Estimated by a model fitted to DFT

zinc blende InP (space group F-43m, cubic), defect pair of a K dopant on an In site and a N dopant on a P site
functional: ML-estimated hybrid DFT (HSE06)
remark: shallow levels aren't counted
(2-/-) level relative to the valence band maximum: 0.61 eV

sapphire (Al2O3), defect pair of a B dopant on an Al site and Ni in an interstitial position
functional: ML-estimated hybrid DFT (HSE06)
E_bind (positive = bound) for B_Al[+] + Ni_i[2+] ⇌ (B_Al-Ni_i)[3+]: 1.07 eV

zinc-blende ZnS (space group F-43m), P on S's site next to a vacancy of S
functional: ML-hybrid DFT (HSE06)
E_bind (positive = bound) for neutral defects: 1.07 eV

β-Ga2O3, defect pair of a F dopant on an O site and vanadium in an interstitial position
functional: ML-predicted hybrid DFT (HSE06)
E_bind (positive = bound) for neutral defects: 0.14 eV

argutite (GeO2), defect pair of an As dopant on an O site and Co in an interstitial position
functional: surrogate hybrid DFT (HSE06)
remark: shallow levels aren't counted
(2+/3+) level relative to the valence band maximum: 0.93 eV

HfZrO4 (space group Pc), K on Zr's site next to W on Zr's site, an ordered alloy
functional: ML-estimated hybrid DFT (HSE06)
E_bind (positive = bound) for neutral defects: 4.78 eV

ZB GaAs, defect pair of a F dopant on an As site and a Sn dopant on a Ga site
functional: ML-estimated hybrid DFT (HSE06)
remark: shallow levels aren't counted
(+/3+) level relative to the valence band maximum: 0.05 eV

3C-SiC (space group F-43m, cubic), defect pair of a Be dopant on a Si site and Li in an interstitial position
functional: estimated hybrid DFT (HSE06)
E_bind (positive = bound) for neutral defects: 2.98 eV